Estimates for ideal, clean interfaces

1. Cu2ZnGeSe4(001) on a NdScO3(101) substrate: surrogate r2SCAN+rVV10 separation work 1.14 J m-2
2. Pmc21 InGaN2(010) [wurtzite (10-10)] on F-43m ZnS(100): surrogate r2SCAN+rVV10 separation work 1.62 J m-2
3. Ir(111) on a Nb2C(201) substrate: surrogate r2SCAN+rVV10 separation work 4.91 J m-2
4. V(110) on a WO3(001) substrate: surrogate r2SCAN+rVV10 (remark: this method failed a lab check: work of separation) separation work 2.27 J m-2
5. Pnma BaBr2(001) on Pnma PbBr2(001): surrogate r2SCAN+rVV10 separation work 0.59 J m-2
6. P63/mmc Ru2B3(10-12) on Cmcm YGe(001): surrogate r2SCAN+rVV10 separation work 2.74 J m-2
7. K(110) on a ScSe(100) substrate: surrogate r2SCAN+rVV10 separation work 0.44 J m-2
8. Cmcm NiB(010) on R-3m PtCoO2(0001): surrogate r2SCAN+rVV10 separation work 4.53 J m-2
9. RuAl(111) on a ZnSnAs2(110) substrate: surrogate r2SCAN+rVV10 (remark: this method failed a lab check: work of separation) separation work 3.38 J m-2
10. Lu(10-11) on a Sc2O2S(0001) substrate: surrogate r2SCAN+rVV10 (remark: this method failed a lab check: work of separation) separation work 2.22 J m-2
11. YZn(110) on a PbCl2(001) substrate: surrogate r2SCAN+rVV10 (remark: this method failed a lab check: work of separation) separation work 1.31 J m-2
12. MgPdF6(01-12) on a TiO2(110) (P42/mnm) substrate: surrogate r2SCAN+rVV10 separation work 0.35 J m-2
13. Au(100) on a TiPtSn(100) substrate: surrogate r2SCAN+rVV10 (remark: this method failed a lab check: work of separation) separation work 2.58 J m-2
14. TiTc(110) on a NiGe(011) substrate: surrogate r2SCAN+rVV10 separation work 3.33 J m-2
15. BaAg5(10-10) on a fcc Co(111) substrate: surrogate r2SCAN+rVV10 separation work 2.18 J m-2
16. TaAs2(20-1) on a VB2(10-12) substrate: surrogate r2SCAN+rVV10 separation work 2.98 J m-2
17. Au(111) on a Zr3AlN(001) substrate: surrogate r2SCAN+rVV10 separation work 3.26 J m-2
18. Fm-3m TbTe(100) on Fm-3m LaS(100): surrogate r2SCAN+rVV10 separation work 1.23 J m-2
19. MnGa(001) on a cubic LaAlO3(100) substrate: surrogate r2SCAN+rVV10 (remark: this method failed a lab check: work of separation) separation work 2.25 J m-2
20. HoTe(100) on a Sb2Te(0001) substrate: surrogate r2SCAN+rVV10 separation work 0.68 J m-2
21. Pm-3m ScAl3(110) on R-3m PdCoO2(01-12): surrogate r2SCAN+rVV10 separation work 2.86 J m-2
22. Ni(110) on an IrF3(0001) substrate: surrogate r2SCAN+rVV10 (remark: this method failed a lab check: work of separation) separation work 2.79 J m-2
23. RuB2(100) on a RbYS2(10-14) substrate: surrogate r2SCAN+rVV10 (remark: this method failed a lab check: work of separation) separation work 1.31 J m-2
24. CuAl2(211) on a ThRh3(111) substrate: surrogate r2SCAN+rVV10 separation work 3.84 J m-2
25. Dy(10-10) on a TiRu(111) substrate: surrogate r2SCAN+rVV10 separation work 3.68 J m-2
26. cubic ZnS(100) on a LaCuOSe(101) substrate: surrogate r2SCAN+rVV10 separation work 0.99 J m-2
27. Mo(110)–Ta-terminated TaB2(0001) (aluminium diboride type) interface: surrogate r2SCAN+rVV10 (remark: this method has passed no lab check, and failed one on pairs that react) ideal work of separation (W_sep) 5.61 J m-2
28. I4/mmm Gd2BiO2(103) on P63/mcm Hf5Ge3(10-11): surrogate r2SCAN+rVV10 separation work 2.29 J m-2
29. TiO2(100) (P42/mnm) on an AlGaAs2(100) [zincblende (110)] substrate: surrogate r2SCAN+rVV10 separation work 0.64 J m-2
30. perovskite CaSnO3(100) on a TlBr(110) substrate: surrogate r2SCAN+rVV10 separation work 0.9 J m-2
31. PdCoO2(01-12) on a ScSi(010) substrate: surrogate r2SCAN+rVV10 separation work 2.56 J m-2
32. YSi(010) on a V2GaC(0001) substrate: surrogate r2SCAN+rVV10 separation work 2.74 J m-2